Estimates, from a fitted model

Columns: ML-estimated energy gap [eV]; ML-estimated average atomic volume [Å³]; ML-estimated thermal conductivity κ [W/mK]; ML-estimated Debye temperature θ_D [K]
BaCu2O6W: 2.24 12.73 1.9 330
Y0.1Dy0.9BrN: 2.77 21.6 2.3 220
CsLi5CdS4: 3.62 20.3 1.7 320
LuInGa2O6: 3.85 12.00 9 450
SrMnSi2O6: 5.12 12.26 2.9 500
K3ErEu0.16V1.84O8: 3.08 16.38 2.1 340
Mg2Ge0.24Si0.76: 0.76 21.4 4.0 550
La2HgS4: 2.26 24.6 1.0 220
Yb(InO2)3: 3.23 13.22 7.6 410
ZnBiBrO2: 3.00 18.82 1.3 210
Hf2N2O: 2.90 12.50 10 400
Sr7CdGe4: 0.70 31.9 0.73 230
Ga2Se1.5S0.5O7: 4.76 13.44 1.8 330
Pr6WO12: 3.39 15.11 1.7 380
K3GaP2: 1.48 30.2 1.7 230
Sr2ScPO6: 4.91 11.66 4.6 590
Sn0.94Pt0.06F4: 4.56 13.33 3.5 320
Sn0.18Te0.28Pb0.72Se0.82: 0.22 29.6 0.62 160
NaGaAs2O7: 4.85 11.94 3.9 450
NaGaCuF6 (P21/c): 4.28 11.95 2.7 390
ErCeO3: 2.95 14.77 2.9 380
Bi2Sc3.25Y0.75O9 (Pbam): 3.08 13.24 1.7 420
Cu0.99Ag0.01CSN: 3.80 16.95 2.6 260
Cd(HS)2: 3.64 18.09 3.0 200